CaCd₄Zr (space group No. 216), Ca and Zr on each other's sites, charge: 0 / ML-DFT (r2SCAN) / energy required to interchange two atoms on nearby lattice sites: 0.12 eV
Cs₂O₄SrTi (space group No. 82) / ML-DFT (r2SCAN) / estimated VBM–CBM gap: 4.21 eV
Nb₂Rh₅Si(110) (space group No. 55) / ML-DFT (r2SCAN) / E_surf: 2.24 J/m^2
NaNd3GeSe7 (space group P-3m1), at 300 K / ML-DFT (r2SCAN) / phonon thermal conductivity of the isotopically pure crystal: 1.04 W/(m·K)
tetragonal Ba₂SnO₄(001)/orthorhombic CdP₂(010) / ML-r²SCAN+rVV10 with HSE06 band edges / valence band lineup (Ba₂SnO₄ measured from CdP₂): -1.85 eV
C16H8Co2Br6N2O4 (space group C2/c) / ML-r²SCAN+rVV10 / CBM effective mass: 10.8 m_e
Ag₂CeRb₂Se₄ (space group No. 12) / ML-r²SCAN+rVV10 / CBM effective mass: 29 m_e
Al₄CdP₄S (space group No. 160), V_P / ML-r²SCAN with HSE06 band edges (remark: further charges may be stable) / (+1/0) defect level above the top of the valence band: 1.70 eV
H₂O₁₃Pb₄Rb₂Sr₃(110) (space group No. 42) / ML-r²SCAN+rVV10 / valence band maximum below the vacuum level: 4.85 eV
trigonal Ta₂C(011̄1)/orthorhombic Zn₂SnO₄(010) [spinel (110)] stack / ML-r²SCAN+rVV10 with HSE06 band edges (remark: this method failed a lab check) / barrier height Φ_Bn: -0.03 eV
tetragonal Sr₂Nb₅O₉(001) grown on rhombohedral SrZrN₂(101̄4) / ML-r²SCAN+rVV10 (remark: this method failed a lab check) / work of separation W_sep: 1.87 J/m^2
Na2AgSb (space group Cmcm) / ML-hybrid DFT (HSE06) / high-frequency dielectric constant ε_∞: 9.9
amorphous C66Pb30H4 at 2.014 g/cm³ / ML-r²SCAN+rVV10 (remark: a learned potential made the glass) / tensile modulus: 70 GPa
BiErO₆Sr₂ (space group No. 14) / ML-DFT (r2SCAN) / Tr(κ_L)/3 of the isotopically pure material at room temperature (BTE, r2SCAN functional): 3.4 W/(m·K)
TiRh2P12 (space group C2/c), (010) surface / ML-DFT (r2SCAN) / E_surf: 1.07 J/m^2
ML TiS₃/ZrTe₂ / ML-r²SCAN+rVV10 / unrelaxed work of separation W_sep: 0.28 J/m^2